Surrogate-model predictions

When PtS(110) covered by TiAl(001) is calculated with ML-estimated r2SCAN+rVV10 (remark: this method failed a lab check: work of separation), the W_sep is 4.31 J m-2.

We ran ML-estimated r2SCAN+rVV10 on Fe(110) covered by Hf2Te(100) and found that its W_sep is 2.76 J m-2.

We ran ML-estimated r2SCAN+rVV10 on MgBe2N2(0001) covered by BaAg2(011) (remark: this method failed a lab check: work of separation) and found that its W_sep is 0.57 J m-2.

When I4/mmm ZrH2(101) on P6/mmm AlB2(10-11) is calculated with ML-estimated r2SCAN+rVV10, the W_sep is 2.6 J m-2.

We ran ML-estimated r2SCAN+rVV10 on CoB(210) covered by Pd7Se2(001) and found that its W_sep is 2.87 J m-2.

We ran ML-estimated r2SCAN+rVV10 on CdTe(110) covered by Hf5Si3(10-10) (remark: this method failed a lab check: work of separation) and found that its W_sep is 1.83 J m-2.

When Cs2SnCl6(110) covered by MgCu2(100) is calculated with ML-estimated r2SCAN+rVV10 (remark: this method failed a lab check: work of separation), the W_sep is 0.91 J m-2.

We ran ML-estimated r2SCAN+rVV10 on P6/mmm ThIr5(0001) on P63/mmc V2AlC(0001) and found that its W_sep is 6.55 J m-2.